According to ML-r2SCAN, CoSiB glass (atomic ratio Co:Si:B = 50:14:36) (remark: a learned potential made the glass) has a formation energy of -0.10 eV atom⁻¹. According to ML-r2SCAN, a neutral Tb vacancy in TbY2Ni2As4 (space group C2/m) (Tb-rich) has a defect formation enthalpy ΔH_f of 5.20 eV.